Surrogate-model predictions

MoS2, Nb in interstitial configuration with charge +2, bulk 2H by surrogate r2SCAN → migration barrier 1.52 eV